formula, space group, theory, bulk elastic modulus [GPa]
RuGaS2, No. 115, ML-DFT (r2SCAN), 87